Estimates, from a fitted model

The tabulated ML-estimated static permittivity of GaVO4 is 9.
The ML-estimated static dielectric constant of Te0.9108Mo0.0092O is on the order of 22.5.
In the case of KSb(AsS3)2, the room-temperature ML-estimated band gap is 1.65 electron volts.
Near room temperature, the ML-estimated E_g of Cu₃MoO₆ is 2.24 electronvolts.